orthorhombic AgAuCu4MnO9(010) surface [F222] by ML-DFT-r2SCAN => γ_surf 0.95 J/m2
tetragonal Al4BaS4SrTe4(001) surface [I422] by ML-DFT-r2SCAN => γ_surf 0.44 J/m2